compound & symmetry & theory & elastic modulus c44 [GPa] \\
\hline
Cr3Bi7O13I & P4/mcc, tetragonal & ML-r2SCAN+U & 27.5 \\